Estimated by a model fitted to DFT

[ML-HSE06] monoclinic gallium sesquioxide, As(O)–Li(i) complex (remark: shallow levels aren't counted): (6+/4+) defect level above the top of the valence band = 0.73 eV
[ML-HSE06] monoclinic ZrO2 in P21/c, Fe on Zr's site next to interstitial Co (remark: shallow levels aren't counted): (+/0) defect level above the top of the valence band = 2.65 eV
[ML-estimated HSE06] o-hafnium(IV) oxide in Pca21, Be(i)–Li(i) complex (remark: shallow levels aren't counted): (+/-) defect level above the top of the valence band = 5.16 eV
[ML-HSE06] alpha-quartz SiO2 in P3221, F on O's site next to interstitial C (remark: shallow levels aren't counted): (3+/2+) defect level above the top of the valence band = 0.97 eV
[ML-HSE06] c-elemental silicon, Zn(Si)–N(i) complex (remark: shallow levels aren't counted): (0/-) defect level above the top of the valence band = 0.48 eV
[ML-HSE06] ordered Hf0.5Zr0.5O2 in Pc, Sr(Zr)–W(Hf) complex, chemically ordered alloy (remark: shallow levels aren't counted): (-/2-) defect level above the top of the valence band = 3.88 eV
[ML-HSE06] alpha-Al2O3 in R-3c, Br on O's site next to Y on Al's site (remark: shallow levels aren't counted): (3+/2+) defect level above the top of the valence band = 0.24 eV
[ML-HSE06] wurtzite aluminium nitride in P63mc, Cl(N)–Si(N) complex (remark: shallow levels aren't counted): (5+/4+) defect level above the top of the valence band = 0.26 eV
[ML-predicted HSE06] hexagonal La2O3 in P-3m1, P on La's site next to interstitial Ni (remark: shallow levels aren't counted): (4-/5-) defect level above the top of the valence band = 5.3 eV
[estimated HSE06] HfSiO4 in I41/amd, Ag on Hf's site next to Fe on Hf's site (remark: shallow levels aren't counted): (-/2-) defect level above the top of the valence band = 1.61 eV
[surrogate HSE06] c-boron monoarsenide, Fe(B)–V(B) complex (remark: shallow levels aren't counted): (+/0) defect level above the top of the valence band = 0.27 eV
[estimated HSE06] InGaZnO4 (indium gallium zinc oxide) in P2/m, Ca(Zn)–Na(In) complex, chemically ordered alloy (remark: shallow levels aren't counted): (+/0) defect level above the top of the valence band = 0.24 eV
[estimated HSE06] C in Fd-3m, Ga on C's site next to interstitial Cl (remark: shallow levels aren't counted): (+/0) defect level above the top of the valence band = 0.53 eV
[ML-estimated HSE06] 4H-carborundum, Ge(Si)–Se(C) complex (remark: shallow levels aren't counted): (+/0) defect level above the top of the valence band = 2.55 eV
[estimated HSE06] h-boron nitride, Ta(B)–W(B) complex (remark: shallow levels aren't counted): (+/0) defect level above the top of the valence band = 3.51 eV
[estimated HSE06] tetragonal tin(II) oxide, Fe(Sn)–Sr(Sn) complex (remark: shallow levels aren't counted): (+/0) defect level above the top of the valence band = 0.36 eV
[estimated HSE06] 3C-gallium monophosphide, Mg(Ga)–V(P) complex (remark: shallow levels aren't counted): (2+/0) defect level above the top of the valence band = 0.34 eV
[ML-HSE06] zinc-blende AlAs in F-43m, Ge on Al's site next to Mo on Al's site (remark: shallow levels aren't counted): (+/0) defect level above the top of the valence band = 1.48 eV
[ML-estimated HSE06] β-trisilicon tetranitride in P63/m, Ca(Si)–Ge(Si) complex (remark: shallow levels aren't counted): (-/2-) defect level above the top of the valence band = 1.9 eV
[ML-predicted HSE06] antiferrodistortive strontium titanium trioxide, F(O)–Mo(Sr) complex (remark: shallow levels aren't counted): (4+/3+) defect level above the top of the valence band = 1.59 eV
[surrogate HSE06] wurtzite GaN in P63mc, Na on Ga's site next to interstitial F (remark: shallow levels aren't counted): (+/0) defect level above the top of the valence band = 0.41 eV
[estimated HSE06] wurtzite BeO in P63mc, Hf on Be's site next to interstitial Cr (remark: shallow levels aren't counted): (4+/3+) defect level above the top of the valence band = 2.74 eV
[estimated HSE06] fluorite calcium difluoride, Sn(Ca)–V(Ca) complex (remark: shallow levels aren't counted): (3-/4-) defect level above the top of the valence band = 9.07 eV
[ML-predicted HSE06] sphalerite-type cadmium(II) telluride, Ca(Cd)–P(Te) complex (remark: shallow levels aren't counted): (+/-) defect level above the top of the valence band = 0.21 eV
[ML-predicted HSE06] ZrSiO4 (zirconium(IV) silicate) in I41/amd, C(Zr)–W(Zr) complex (remark: shallow levels aren't counted): (2+/+) defect level above the top of the valence band = 3.18 eV